Formula  Functional  Remark  low-frequency dielectric constant
Bi–Sr–Hf–O glass (20.6 at.% Bi, 18.5 at.% Sr, 3.9 at.% Hf and 57.1 at.% O)  ML-r2SCAN meta-GGA  a learned potential made the glass  16.6